orthorhombic indium phosphate (011) deposited on monoclinic HZO(001) [ferroelectric hafnia (100)] by ML-r2SCAN+rVV10 with HSE06 band edges => valence band discontinuity ΔE_v (positive if higher in InPO₄) -0.03 eV
tetragonal germanium dioxide (100) deposited on orthorhombic arsenic triselenide (101) by ML-r2SCAN+rVV10 with HSE06 band edges => valence band discontinuity ΔE_v (positive if higher in GeO₂) -3.02 eV
Fm-3m NaI(100) on I-42d CuAlTe2(001) by ML-r2SCAN+rVV10 with HSE06 band edges => valence band discontinuity ΔE_v (positive if higher in NaI) -0.23 eV
trigonal CaMg₂Sb₂(0001) deposited on cubic aluminum arsenide (110) by ML-r2SCAN+rVV10 with HSE06 band edges => valence band discontinuity ΔE_v (positive if higher in CaMg₂Sb₂) 0.74 eV
tetragonal magnesium fluoride (100) deposited on cubic tin telluride (110) by ML-r2SCAN+rVV10 with HSE06 band edges => valence band discontinuity ΔE_v (positive if higher in MgF₂) -6.95 eV
monoclinic vanadium pentoxide (001) deposited on rhombohedral Sr₃P₂O₈(011̄2) by ML-r2SCAN+rVV10 with HSE06 band edges => valence band discontinuity ΔE_v (positive if higher in V₂O₅) -1.55 eV
rhombohedral RbLaSe₂(112̄0) deposited on tetragonal tin dioxide (100) by ML-r2SCAN+rVV10 with HSE06 band edges => valence band discontinuity ΔE_v (positive if higher in RbLaSe₂) 2.34 eV
perovskite yttrium chromite (001) deposited on orthorhombic Gd₃GaO₆(110) by ML-r2SCAN+rVV10 with HSE06 band edges (remark: 4f levels left out) => valence band discontinuity ΔE_v (positive if higher in YCrO₃) 0.96 eV
cubic aluminum arsenide (110) deposited on monoclinic hafnium triselenide (001) by ML-r2SCAN+rVV10 with HSE06 band edges => valence band discontinuity ΔE_v (positive if higher in AlAs) 0.14 eV
monoclinic arsenic telluride (201) deposited on trigonal erbium oxyselenide (0001) by ML-r2SCAN+rVV10 with HSE06 band edges (remark: 4f levels left out) => valence band discontinuity ΔE_v (positive if higher in As₂Te₃) -0.22 eV
indium monoselenide (0001) (P6̄m2) deposited on tetragonal K₂HgO₂(001), fit 2 by ML-r2SCAN+rVV10 with HSE06 band edges => valence band discontinuity ΔE_v (positive if higher in InSe) -0.73 eV
fluorite calcium fluoride (111) deposited on cubic aluminum arsenide (111)B, fit 3 by ML-r2SCAN+rVV10 with HSE06 band edges => valence band discontinuity ΔE_v (positive if higher in CaF₂) -5.37 eV
cubic Ca₃SnO(100) deposited on rhombohedral magnesium cyanamide (011̄2) by ML-r2SCAN+rVV10 with HSE06 band edges => valence band discontinuity ΔE_v (positive if higher in Ca₃SnO) 4.46 eV
half-Heusler YNiSb(100) deposited on cuprite cuprous oxide (110), fit 2 by ML-r2SCAN+rVV10 with HSE06 band edges => valence band discontinuity ΔE_v (positive if higher in YNiSb) 1.38 eV
Ruddlesden-Popper Ba₂ZrS₄(001) deposited on silica(001) (I4̄2d) by ML-r2SCAN+rVV10 with HSE06 band edges => valence band discontinuity ΔE_v (positive if higher in Ba₂ZrS₄) 2.70 eV
trigonal SrZn₂As₂(101̄1) deposited on hexagonal molybdenum ditelluride (0001) by ML-r2SCAN+rVV10 with HSE06 band edges => valence band discontinuity ΔE_v (positive if higher in SrZn₂As₂) 1.06 eV